Output of a DFT surrogate for known or invented materials (not simulated directly).

[ML-r²SCAN+rVV10] Na6InGaS6 [No. 1]: total magnetic moment per atom = 0.000 μB per atom